Estimated by a model fitted to DFT

ML-HSE06 run on 4H-SiC, Co interstitial adjacent to Si-site Ba (Co_i–Ba_Si) finished: binding energy (positive if they attract) (between neutral defects) = 2.98 eV
surrogate HSE06 run on ZB InP, In-site Y adjacent to In-site B (Y_In–B_In) finished: binding energy (positive if they attract) (Fermi level at mid-gap) = 0.12 eV
ML-estimated HSE06 run on cubic In2O3, missing In atom adjacent to O-site Br (v_In–Br_O) finished: binding energy (positive if they attract) (Br_O(+1) + v_In(0) → Br_O–v_In(+1)) = 2.33 eV
ML-predicted HSE06 run on rutile GeO2 (P42/mnm), Al on Ge's site next to Zr on Ge's site finished: binding energy (positive if they attract) (between neutral defects) = 0.12 eV